Estimates from a network trained on simulations (not first-principles results)

Formula	Space group	Theory	Estimated band gap [eV]
monoclinic CZTS	C2/c	ML-DFT-HSE06	1.08